Machine-learning estimates, not calculations

{"compound": "orthorhombic AlGaN2(100) [wurtzite (11-20)]/trigonal Er2O2Se(0001)", "method": "surrogate r²SCAN+rVV10", "work of separation [J/m²]": 1.92}
{"compound": "tetragonal MgGeAs2(001)/orthorhombic FeAs2(101)", "method": "surrogate r²SCAN+rVV10", "work of separation [J/m²]": 1.87}
{"compound": "tetragonal Sn(100)/trigonal CaCd2Sb2(01-11)", "method": "surrogate r²SCAN+rVV10", "remark": "this method failed a lab check: work of separation", "work of separation [J/m²]": 0.67}
{"compound": "Cmcm Pd3Te2(021) on Fm-3m InTe(111)", "method": "surrogate r²SCAN+rVV10", "work of separation [J/m²]": 1.55}
{"compound": "monoclinic Ni3Sn4(100)/hexagonal NbN(10-10)", "method": "surrogate r²SCAN+rVV10", "work of separation [J/m²]": 2.02}
{"compound": "I4/mmm MoSi2(001) on C2/m In2Ge2O7(110)", "method": "surrogate r²SCAN+rVV10", "remark": "this method failed a lab check: work of separation", "work of separation [J/m²]": 2.18}
{"compound": "Mo2C(111) with an Ir(111) overlayer", "method": "surrogate r²SCAN+rVV10", "remark": "this method has passed no lab check, and failed one on pairs that react", "work of separation [J/m²]": 4.17}
{"compound": "Pm-3m LaPd3(100) on Im-3m K(100)", "method": "surrogate r²SCAN+rVV10", "work of separation [J/m²]": 1.35}
{"compound": "monoclinic Pt3Si(10-1)/orthorhombic Sb2Se3(100)", "method": "surrogate r²SCAN+rVV10", "remark": "this method failed a lab check: work of separation", "work of separation [J/m²]": 1.16}
{"compound": "cubic LaNi2(111)/cubic FeNi3(111)", "method": "surrogate r²SCAN+rVV10", "work of separation [J/m²]": 3.24}
{"compound": "V-terminated V3Si(111) with a NiAl(110) overlayer", "method": "surrogate r²SCAN+rVV10", "remark": "this method has passed no lab check, and failed one on pairs that react", "work of separation [J/m²]": 3.59}
{"compound": "tetragonal Bi2O2Te(103)/tetragonal AgAlS2(101)", "method": "surrogate r²SCAN+rVV10", "work of separation [J/m²]": 0.8}
{"compound": "Pnma Co2Si(001) on Pm-3m HfIr3(111)", "method": "surrogate r²SCAN+rVV10", "work of separation [J/m²]": 4.73}
{"compound": "hexagonal Nb5N6(10-12)/cubic LuPd(100)", "method": "surrogate r²SCAN+rVV10", "work of separation [J/m²]": 3.44}
{"compound": "tetragonal TaNi2(001)/cubic InTe(111)", "method": "surrogate r²SCAN+rVV10", "work of separation [J/m²]": 2.24}
{"compound": "hexagonal Re(10-11)/orthorhombic SrSn(010)", "method": "surrogate r²SCAN+rVV10", "work of separation [J/m²]": 1.7}
{"compound": "tetragonal CrO2(101)/trigonal Mg4Nb2O9(0001)", "method": "surrogate r²SCAN+rVV10", "remark": "this method failed a lab check: work of separation", "work of separation [J/m²]": 1.17}
{"compound": "Pm-3m HoRh(110) on P63mc CuI(10-10)", "method": "surrogate r²SCAN+rVV10", "remark": "this method failed a lab check: work of separation", "work of separation [J/m²]": 1.42}
{"compound": "rhombohedral RbNdO2(10-14)/cubic AlAs(110)", "method": "surrogate r²SCAN+rVV10", "work of separation [J/m²]": 0.71}
{"compound": "cubic FeRh(110)/orthorhombic CaTi2O4(010)", "method": "surrogate r²SCAN+rVV10", "work of separation [J/m²]": 2.48}
{"compound": "cubic Bi2Ir2O7(111)/hexagonal Ti5Si3(0001)", "method": "surrogate r²SCAN+rVV10", "work of separation [J/m²]": 4.39}
{"compound": "orthorhombic CaTiO3(010)/cubic AlP(110)", "method": "surrogate r²SCAN+rVV10", "work of separation [J/m²]": 0.88}
{"compound": "tetragonal Ta2B(001)/monoclinic Ni3Sn4(001)", "method": "surrogate r²SCAN+rVV10", "work of separation [J/m²]": 3.73}
{"compound": "cubic Pd3Sn(100)/tetragonal NbAs(001)", "method": "surrogate r²SCAN+rVV10", "work of separation [J/m²]": 4.38}